PrOI (001) covered by Ba$_2$OTe (001)
functional: ML-r2SCAN+rVV10 with HSE06 band edges
remark: 4f levels left out
valence band discontinuity ΔE$_v$ (positive if higher in Ba$_2$OTe): 2.45 eV

BaSiO$_3$ (001) covered by SnO$_2$ (100)
functional: ML-r2SCAN+rVV10 with HSE06 band edges
valence band discontinuity ΔE$_v$ (positive if higher in SnO$_2$): 0.29 eV

BaS$_3$ (001) covered by SnTe (100)
functional: ML-r2SCAN+rVV10 with HSE06 band edges
valence band discontinuity ΔE$_v$ (positive if higher in SnTe): 2.27 eV

Pna21 MgSiN2(010) on Cmcm SnSe(010)
functional: ML-r2SCAN+rVV10 with HSE06 band edges
valence band discontinuity ΔE$_v$ (positive if higher in MgSiN$_2$): -2.20 eV

PbO (100) covered by ZnSe (110)
functional: ML-r2SCAN+rVV10 with HSE06 band edges
valence band discontinuity ΔE$_v$ (positive if higher in ZnSe): -0.52 eV

In$_2$Si$_2$O$_7$ (010) covered by Sb$_2$Te$_2$Se (0001)
functional: ML-r2SCAN+rVV10 with HSE06 band edges
valence band discontinuity ΔE$_v$ (positive if higher in Sb$_2$Te$_2$Se): 2.36 eV

C2/c BiVO4(11-1) on C2/c Nb2O5(001)
functional: ML-r2SCAN+rVV10 with HSE06 band edges
valence band discontinuity ΔE$_v$ (positive if higher in BiVO$_4$): 1.20 eV

Pbam Ca2SnO4(010) on Fm-3m Li2O(111)
functional: ML-r2SCAN+rVV10 with HSE06 band edges
valence band discontinuity ΔE$_v$ (positive if higher in Ca$_2$SnO$_4$): -0.70 eV

SrCl$_2$ (111) covered by Na$_2$Se (111)
functional: ML-r2SCAN+rVV10 with HSE06 band edges
valence band discontinuity ΔE$_v$ (positive if higher in Na$_2$Se): 2.97 eV

BaMg$_2$Bi$_2$ (0001) covered by BaBr$_2$ (001)
functional: ML-r2SCAN+rVV10 with HSE06 band edges
valence band discontinuity ΔE$_v$ (positive if higher in BaBr$_2$): -3.64 eV

Ima2 Ba2In2O5(100) on Pbam PbZrO3(001)
functional: ML-r2SCAN+rVV10 with HSE06 band edges
valence band discontinuity ΔE$_v$ (positive if higher in Ba$_2$In$_2$O$_5$): 1.19 eV

P63/mmc MoTe2(0001) on P2/c InTaO4(110)
functional: ML-r2SCAN+rVV10 with HSE06 band edges
valence band discontinuity ΔE$_v$ (positive if higher in MoTe$_2$): 2.64 eV

CaO (100) covered by Xe (110)
functional: ML-r2SCAN+rVV10 with HSE06 band edges
valence band discontinuity ΔE$_v$ (positive if higher in Xe): -3.12 eV

As$_2$Se$_3$ (010) covered by Ca$_3$SnO (110)
functional: ML-r2SCAN+rVV10 with HSE06 band edges
valence band discontinuity ΔE$_v$ (positive if higher in Ca$_3$SnO): 1.57 eV

Bi$_4$Ge$_3$O$_{12}$ (100) covered by KBr (110)
functional: ML-r2SCAN+rVV10 with HSE06 band edges
valence band discontinuity ΔE$_v$ (positive if higher in KBr): 0.16 eV

CuGaS$_2$ (110) covered by TiO$_2$ (100) [P4$_2$/mnm]
functional: ML-r2SCAN+rVV10 with HSE06 band edges
valence band discontinuity ΔE$_v$ (positive if higher in TiO$_2$): -2.34 eV

Cmce KO(010) on P3221 SiO2(10-11), fit 2
functional: ML-r2SCAN+rVV10 with HSE06 band edges
valence band discontinuity ΔE$_v$ (positive if higher in KO): 4.64 eV

CdTe (110) covered by Cu$_2$WS$_4$ (001)
functional: ML-r2SCAN+rVV10 with HSE06 band edges
valence band discontinuity ΔE$_v$ (positive if higher in Cu$_2$WS$_4$): -0.98 eV

Pmc21 AlInN2(100) [wurtzite (11-20)] on F-43m CdTe(100), fit 2
functional: ML-r2SCAN+rVV10 with HSE06 band edges
valence band discontinuity ΔE$_v$ (positive if higher in AlInN$_2$): -0.83 eV

SrAgP (0001) covered by Cu$_2$SiSe$_3$ (010)
functional: ML-r2SCAN+rVV10 with HSE06 band edges
valence band discontinuity ΔE$_v$ (positive if higher in Cu$_2$SiSe$_3$): -1.10 eV

Cmcm KCuO2(010) on F-43m CdS(100)
functional: ML-r2SCAN+rVV10 with HSE06 band edges
valence band discontinuity ΔE$_v$ (positive if higher in KCuO$_2$): -0.88 eV

Dy$_2$O$_3$ (110) covered by CuGaS$_2$ (110)
functional: ML-r2SCAN+rVV10 with HSE06 band edges
remark: 4f levels left out
valence band discontinuity ΔE$_v$ (positive if higher in CuGaS$_2$): 2.53 eV

PbTe (100) covered by TbNiSb (100)
functional: ML-r2SCAN+rVV10 with HSE06 band edges
remark: 4f levels left out
valence band discontinuity ΔE$_v$ (positive if higher in TbNiSb): 0.72 eV

RbTbS$_2$ (10-11) covered by ZnSiN$_2$ (100)
functional: ML-r2SCAN+rVV10 with HSE06 band edges
remark: 4f levels left out
valence band discontinuity ΔE$_v$ (positive if higher in ZnSiN$_2$): -0.50 eV